Estimated by a model fitted to DFT

Calculations on P on O moving with a neighbouring V_O, q = -1 in polar orthorhombic HfO2 with surrogate HSE06 yield an activation energy for migration of 2.97 eV.